ML estimates for possibly hypothetical materials (not calculations):

crystal & method & remark & formation energy per atom [eV atom⁻¹] \\
\hline
amorphous Sb21As8Se25Te46 & ML-r2SCAN+rVV10 & a learned potential made the glass & 0.00 \\
glassy BCaSiO$_{x}$ (B:Ca:Si = 73:21:6) & ML-r2SCAN+rVV10 & a learned potential made the glass & -2.76 \\
amorphous Te50Ta34Si10Cu6 & ML-r2SCAN meta-GGA & a learned potential made the glass & -0.17 \\
glassy SiBZnO$_{x}$ (Si:B:Zn = 61:24:15) & ML-r2SCAN+rVV10 & a learned potential made the glass & -2.70 \\
glassy aluminum niobium oxide (Nb/(Al+Nb) = 0.11) & ML-r2SCAN+rVV10 & a learned potential made the glass & -3.18 \\
glassy Ge–Te–Se (24 at.% Ge, 7 at.% Te and 69 at.% Se) & ML-r2SCAN+rVV10 & a learned potential made the glass & -0.12 \\
amorphous Ta41Co31Zr28 oxide & ML-r2SCAN+rVV10 & a learned potential made the glass & -2.96 \\
glassy tellurium zirconium tin oxide (Te$_{0.48}$Zr$_{0.42}$Sn$_{0.1}$O$_{2}$) & ML-r2SCAN+rVV10 & a learned potential made the glass & -2.24 \\
amorphous Ni41Pt26B22P11 & ML-r2SCAN meta-GGA & a learned potential made the glass & -0.24 \\
glassy Si$_{0.719}$N$_{0.281}$:H (11 at.% H, 2.552 g/cc) & ML-r2SCAN+rVV10 & a learned potential made the glass & -0.27 \\
amorphous Sb34Ge37Sn24Te5 & ML-r2SCAN+rVV10 & a learned potential made the glass & 0.13 \\
glassy As–Sb–Te–Se (33 at.% As, 23 at.% Sb, 23 at.% Te and 21 at.% Se) & ML-r2SCAN+rVV10 & a learned potential made the glass & 0.01 \\
amorphous Ge46La28Se26 & ML-r2SCAN+rVV10 & a learned potential made the glass & -0.93 \\
glassy Ge–Si–Se (6 at.% Ge, 13 at.% Si and 81 at.% Se) & ML-r2SCAN+rVV10 & a learned potential made the glass & -0.16 \\
amorphous La77Si12Mg11 oxide & ML-r2SCAN+rVV10 & a learned potential made the glass & -3.56 \\
glassy NbBO$_{x}$ (Nb:B = 56:44) & ML-r2SCAN+rVV10 & a learned potential made the glass & -2.70 \\
glassy In–Si–Te–Se (16 at.% In, 12 at.% Si, 21 at.% Te and 51 at.% Se) & ML-r2SCAN+rVV10 & a learned potential made the glass & -0.32 \\
glassy Si-Ti-O-N (cation ratio Si:Ti = 74:26, N/(N+O) = 0.25) & ML-r2SCAN+rVV10 & a learned potential made the glass & -2.49 \\
glassy Hf-Si-Y-O-N (cation ratio Hf:Si:Y = 50:31:19, N/(N+O) = 0.27) & ML-r2SCAN+rVV10 & a learned potential made the glass & -2.95 \\
amorphous Si52Ni39Ta9 oxide & ML-r2SCAN+rVV10 & a learned potential made the glass & -2.63 \\
glassy TaNbLaO$_{x}$ (Ta:Nb:La = 59:22:19) & ML-r2SCAN+rVV10 & a learned potential made the glass & -3.15 \\
amorphous Ta90In10 oxynitride with 50% N & ML-r2SCAN+rVV10 & a learned potential made the glass & -2.08 \\
glassy Ge–Se–S (36 at.% Ge, 47 at.% Se and 17 at.% S) & ML-r2SCAN+rVV10 & a learned potential made the glass & -0.21 \\
melt-quenched amorphous Fe–W–Hf–Co (52 at.% Fe, 23 at.% W, 14 at.% Hf and 11 at.% Co) & ML-r2SCAN meta-GGA & a learned potential made the glass & 0.19 \\